Estimates, from a fitted model

Columns: ML-estimated C_44 [gigapascals]; ML-estimated room-temperature thermal conductivity [W m⁻¹ K⁻¹]
Pt$_3$Si, 72 5.4
Sc$_{0.4}$Mg$_{0.6}$, 35.5 23
CoTaTi, 63 12
EuSi$_{1.85}$Ge$_{0.15}$, 45.9 5.8
HoNi2B2S, 76 17
trigonal Ce$_2$O$_6$W (P321), 51 2.7
GaNaSe$_2$, 16.2 1.6
AlCu2S, 44.9 36